ML estimates for real and hypothetical materials (not simulated directly):

With ML-r²SCAN, we obtain for RhBi on GaP(001) an interface energy of 0.60 J/m². With ML-r²SCAN, we obtain for Ag3In in contact with CdTe(001) an interface energy of 0.48 J/m². With ML-r²SCAN, we obtain for ErAu2 in contact with AlGaAs2(001) an interface energy of 0.38 J/m². Calculations on Lu in contact with CdTe(110) with ML-r²SCAN yield an interface energy of -1.63 J/m². Calculations on ErPt2 in contact with c-BN(110) with ML-r²SCAN yield an interface energy of 3.35 J/m². Calculations on Ti2Pd in contact with ZnO(0001) with ML-r²SCAN yield an interface energy of -3.68 J/m². Calculations on YAg on AlAs(001) with ML-r²SCAN yield an interface energy of -0.75 J/m². With ML-r²SCAN, we obtain for Mn2Ga5 on 6H-SiC(0001) an interface energy of 2.18 J/m². Calculations on V3Ir in contact with 6H-SiC(0001) with ML-r²SCAN yield an interface energy of 2.08 J/m². With ML-r²SCAN, we obtain for PdBi2 on InGaP2(001) an interface energy of 0.64 J/m². With ML-r²SCAN, we obtain for Sc2Pt in contact with SiGe(110) an interface energy of -0.07 J/m². Calculations on TiN in contact with ZnS(110) with ML-r²SCAN yield an interface energy of 1.49 J/m². Calculations on Hf2Ga in contact with ZnS(001) with ML-r²SCAN yield an interface energy of -0.19 J/m². With ML-r²SCAN, we obtain for PtSn4 in contact with BAs(001) an interface energy of 0.64 J/m². Calculations on YSi in contact with diamond(110) with ML-r²SCAN yield an interface energy of 3.74 J/m². With ML-r²SCAN, we obtain for TiFe2Ga in contact with AlGaSb2(001) an interface energy of 0.97 J/m². With ML-r²SCAN, we obtain for RuGa in contact with c-BN(001) an interface energy of 4.45 J/m². With ML-r²SCAN, we obtain for TiCu in contact with 6H-SiC(0001) an interface energy of 1.07 J/m². Calculations on V3Sb in contact with N-terminated diamond(001) with ML-r²SCAN yield an interface energy of 2.39 J/m². With ML-r²SCAN, we obtain for YSb in contact with Si(111) an interface energy of 0.69 J/m². With ML-r²SCAN, we obtain for Er in contact with Cd2SeTe(110) an interface energy of -2.66 J/m². With ML-r²SCAN, we obtain for RhPb2 on CdTe(001) an interface energy of 0.39 J/m². Calculations on V2B3 in contact with GaN(10-10) with ML-r²SCAN yield an interface energy of 2.44 J/m². Calculations on ErPt2 in contact with SiGe(001) with ML-r²SCAN yield an interface energy of 0.10 J/m². With ML-r²SCAN, we obtain for MgAu in contact with ZnO(10-10) an interface energy of -1.64 J/m². Calculations on Nb3Ir in contact with Si(001), with segregated Sb with ML-r²SCAN yield an interface energy of 0.72 J/m². With ML-r²SCAN, we obtain for ScAu on BAs(110) an interface energy of 0.09 J/m². With ML-r²SCAN, we obtain for YNi in contact with ZnS(001) an interface energy of -1.82 J/m². Calculations on Sr5Si3 on AlN(10-10) with ML-r²SCAN yield an interface energy of 1.60 J/m². With ML-r²SCAN, we obtain for Ti3SiC2 in contact with InAs(110) an interface energy of -0.73 J/m². With ML-r²SCAN, we obtain for NiSb2 in contact with H-terminated diamond(001) an interface energy of 0.85 J/m². With ML-r²SCAN, we obtain for YNi in contact with SiGe(001) an interface energy of -1.05 J/m².